Estimates for ideal, clean interfaces

* VTc(100) with a NbIr3(111) overlayer: ML-estimated r2SCAN+rVV10 work of separation 5.35 J/m2
* HgIn(11-20) with a Nb3Au(100) overlayer: ML-estimated r2SCAN+rVV10 work of separation 2.61 J/m2